Learned estimates of DFT results.

ML-DFT (r2SCAN) run on Al₂HfZr₂ [P4/mbm] finished: predicted bandgap = 0.00 eV
ML-DFT (r2SCAN) run on FeIrNbS₁₀W [P1̄] finished: formation energy from the elements = -0.62 eV per atom
ML-r2SCAN+U run on Ca3MgSi2O8 [Pmc21], at 300 K finished: lattice thermal conductivity κ_l in the absence of isotopic disorder = 2.18 W/m·K
ML-DFT (r2SCAN) run on Ge₂Pt₇V [I4/mmm] finished: intraband plasma frequency = 3.48 eV
ML-hybrid DFT (HSE06) run on Al₂CeO₆Pu(110) slab [P4₂/mnm], from the bulk band edges finished: ionization potential = 4.46 eV
ML-hybrid DFT (HSE06) run on BrF₂HPb [P2₁/m] finished: ε_∞ = 3.67
ML-r2SCAN+rVV10 run on non-crystalline La₂₅Ge₂₇Te₄₈ (at.%) (remark: a learned potential made the glass) finished: formation energy = -0.74 eV per atom
ML-DD-RSH-CAM run on CaMgGe2O6 [C2/c], Li on Mg's site (remark: further charges may be stable) finished: acceptor level (0/-) above E_v = 2.58 eV
ML-r2SCAN+rVV10 run on TiSe₂/1L-PdSe₂ finished: unrelaxed work of separation W_sep = 0.28 J m-2
ML-RPBE run on Al₉CaPt₂(101) slab [I4₁/amd] finished: E_ad of N using RPBE = -1.14 eV
an ML model of the study of adsorption in HSE06+D4 (starting from r2SCAN's structures) run on NaAu2 [P63/mmc], (0001) surface finished: energy change on hydrogen adsorption using the HSE06 hybrid functional with Grimme's D4 dispersion = -0.25 eV
ML-r2SCAN+rVV10 with HSE06 band edges run on Cu(111)/rutile-structured TiO₂(100) interface finished: Schottky barrier to the conduction band = 0.28 eV
ML-DFT (r2SCAN) run on YCu₅ contact to c-BN(001) finished: interface energy = 3.29 J m-2
ML-r2SCAN+rVV10 run on AlMn₂Te₃ bilayer (remark: this method failed a lab check) finished: interfacial work of separation = 0.267 J m-2
ML-DFT (r2SCAN) run on ordered Mg₀.₇₅Zn₀.₂₅O [Pmn2₁], at 300 K finished: lattice thermal conductivity κ_l in the absence of isotopic disorder = 35 W/m·K
ML-DFT (r2SCAN) run on non-crystalline Ge₃₁As₁₇Se₅₂ (at.%) (remark: a learned potential made the glass) finished: static dielectric constant ε_0 = 12.1